ML estimates for known or invented materials.

1. glassy B30.7Si12.5O28.4N28.4: ML-r²SCAN (remark: a learned potential made the glass) static relative permittivity εr 4.76
2. tetragonal TiZrPb2S6 (P4mm), (110) facet, from the bulk band edges: ML-HSE ionization potential (IP) 5.78 eV
3. orthorhombic Be2CdSe3 (Fdd2), palladium at an interstitial site: an ML model of the study of a defect (r2SCAN, against HSE06's band edges, with one trapped carrier's self-interaction removed) (remark: further charges may be stable) defect formation energy (DFE) with EF at the center of the band gap, under defect-favoring growth conditions 1.88 eV
4. SrNiO2 (Cmcm), O migration by the interstitial mechanism, charge: -2, path: the easiest: ML-HSE06 on a learned potential's paths Em 1.40 eV
5. monoclinic Au2S4O11 (C2/c), fluorine at the oxygen position: ML-DD-RSH-CAM (remark: further charges may be stable) transition level ε(0/+) measured from the VBM 2.48 eV
6. rhombohedral GaBiO3 (R3c): ML-r2SCANh static εr 39.9
7. TiNiB (P63/mmc): ML-r²SCAN predicted band gap 0.00 eV
8. monoclinic Ge5HBrClN3S (C2/m): ML-r2SCAN+rVV10 effective mass of a hole (m*h) 0.92 mₑ
9. NbO(AsO4) (Pna21), at 300 K: ML-r²SCAN κL (isotopically pure) 2.65 W m-1 K-1
10. tetragonal HfInN2 (P4/mmm): ML-r²SCAN incompressibility 193 GPa
11. InP/In0.1875Al0.8125As on GaAs0.8125P0.1875(001): ML-HSE06 + SOC (remark: this method failed a lab check) valence band offset ΔEv (positive if lower in In0.1875Al0.8125As) 0.05 eV
12. orthorhombic Mo2TiGe6 (C222), vacancy-mediated germanium self-diffusion, path: the easiest: ML-r2SCAN on a learned potential's paths Em 0.42 eV
13. TiAl-terminated antiperovskite-type Ti3AlC(111) with a Ti(0001) overlayer: ML-r2SCAN+rVV10 (remark: this method failed a lab check) work of separation 4.68 J/m2
14. orthorhombic OsCrO4 (Pnc2), oxygen-on-osmium antisite: ML-r2SCAN with HSE06 band edges (remark: further charges may be stable) transition level ε(0/+) measured from the VBM 0.66 eV
15. amorphous SiO2/HfO2 with an oxide layer of 50% B and 50% Mo: ML-r²SCAN (remark: a learned potential made the glass; this method failed a lab check; the HfO2 is largely crystalline) threshold voltage shift ΔVth -0.224 V
16. glassy Ba23Si22.1O30.2N24.7: ML-r2SCAN+rVV10 (remark: a learned potential made the glass) Young modulus 62 GPa
17. trigonal Ir2RuSi2 (P-3m1): ML-r²SCAN incompressibility 268 GPa
18. GaAs0.5P0.5/In0.125Al0.6875Ga0.1875P heterojunction, (001) orientation, at the in-plane lattice constant of GaAs: ML-HSE06 + SOC (remark: this method failed a lab check) valence band offset ΔEv (positive if lower in In0.125Al0.6875Ga0.1875P) 0.60 eV
19. BeSn2AsP (I41/amd): ML-r2SCAN+rVV10 predicted band gap 0.00 eV
20. Cs3KCd2Cl8 (P-1): ML-r2SCAN+rVV10 CBM effective mass 0.51 mₑ
21. TiN(100)/Ru2B3(10-11) junction: ML-r2SCAN+rVV10 (remark: this method failed a lab check) work of separation 2.65 J/m2
22. hexagonal In2BP3O12 (P6_3/m): ML-HSEsol predicted band gap 6.09 eV
23. amorphous Ge28Sn20Se52: ML-r2SCAN+rVV10 (remark: a learned potential made the glass) ρ 5.09 g cm⁻³
24. rhombohedral Zn3V2Ca3BaO12 (R-3): ML-r²SCAN incompressibility 107 GPa